Machine-learning estimates, not calculations

| Crystal | Method | Remark | W_sep [J m-2] |
|---|---|---|---|
| tetragonal TiH2(101)/hexagonal Ru(10-10) | estimated r2SCAN+rVV10 | - | 4.26 |
| tetragonal BiOCl(001)/orthorhombic BaTiO3(100) | estimated r2SCAN+rVV10 | - | 0.59 |
| orthorhombic IrSi(101)/tetragonal Sr2ZnN2(110) | estimated r2SCAN+rVV10 | this method failed a lab check: work of separation | 1.69 |
| trigonal Ti2O(01-11)/orthorhombic KO(111) | estimated r2SCAN+rVV10 | this method failed a lab check: work of separation | 0.35 |
| orthorhombic Nb3B4(001)/tetragonal WSi2(001) | estimated r2SCAN+rVV10 | - | 4.98 |
| Pnma CoB(001) on I41/a CaWO4(101) | estimated r2SCAN+rVV10 | this method failed a lab check: work of separation | 1.01 |
| Pm-3m TbZn(110) on R32 Ni3S2(01-12) | estimated r2SCAN+rVV10 | - | 3.09 |
| rhombohedral RbTmO2(0001)/rhombohedral RbDyO2(10-14) | estimated r2SCAN+rVV10 | - | 0.26 |
| Ta-terminated TaN(0001) (tungsten carbide type)–Ni(001) interface | estimated r2SCAN+rVV10 | this method has passed no lab check, and failed one on pairs that react | 6.16 |
| cubic CaF2(110)/perovskite KMgH3(100) | estimated r2SCAN+rVV10 | - | 0.59 |
| P63mc ZnO(11-20) on I-4 ZnAl2Se4(100) | estimated r2SCAN+rVV10 | - | 0.45 |
| bcc Cr(100)/cubic BaMoO3(100) | estimated r2SCAN+rVV10 | - | 4.03 |
| Fd-3m HfW2(110) on Im-3m Fe(110) | estimated r2SCAN+rVV10 | - | 4.48 |
| tetragonal ScVO4(100)/cubic RuSi(110) | estimated r2SCAN+rVV10 | - | 0.85 |
| fcc Co(100)/orthorhombic CaTi2O4(010) | estimated r2SCAN+rVV10 | - | 2.75 |
| R-3m KSmS2(0001) on Cmcm DyCl3(001) | estimated r2SCAN+rVV10 | - | 0.3 |
| tetragonal MoO2(100)/thortveitite-type In2Si2O7(010) | estimated r2SCAN+rVV10 | this method failed a lab check: work of separation | 0.55 |
| bcc V(100)/orthorhombic Hf3AlN(021) | estimated r2SCAN+rVV10 | - | 4.05 |
| P4/nmm ZrSiS(001) on I4/mcm CuAl2(110) | estimated r2SCAN+rVV10 | - | 0.73 |
| orthorhombic BaTiO3(100)/tetragonal PdS(001) | estimated r2SCAN+rVV10 | - | 1.03 |
| L12 CuAu3(111)/SiO2(101) (I-42d) | estimated r2SCAN+rVV10 | this method failed a lab check: work of separation | 1.75 |
| cubic HfRu(111)/cubic AlSb(111)B | estimated r2SCAN+rVV10 | this method failed a lab check: work of separation | 3.79 |
| hexagonal Nb3S4(10-10)/B2 PrMg(111) | estimated r2SCAN+rVV10 | - | 2 |
| P6/mmm MgB2(0001) on C2/c Ta2O5(100) | estimated r2SCAN+rVV10 | this method failed a lab check: work of separation | 1.12 |
| δ-Ni2Si(100)/monoclinic SrBi2O4(100) | estimated r2SCAN+rVV10 | this method failed a lab check: work of separation | 0.99 |
| C2 Ni5Ge3(100) on Fm-3m Au(110) | estimated r2SCAN+rVV10 | - | 2.65 |
| P21/c MoO2(010) on Pm-3m LuPd(110) | estimated r2SCAN+rVV10 | - | 2.51 |
| α-Th(100)/bct Pa(110) | estimated r2SCAN+rVV10 | - | 2.46 |
| rhombohedral Al6Ge5(10-11)/tetragonal Ba3SiO5(110) | estimated r2SCAN+rVV10 | - | 1.88 |
| P-6m2 MoP(10-10) on Im-3m Na(100) | estimated r2SCAN+rVV10 | - | 1.72 |
| hexagonal Ti2GaC(0001)/rhombohedral SmSI(0001) | estimated r2SCAN+rVV10 | this method failed a lab check: work of separation | 1.15 |
| B2 TiTc(100)/orthorhombic TlI(001) | estimated r2SCAN+rVV10 | this method failed a lab check: work of separation | 1.32 |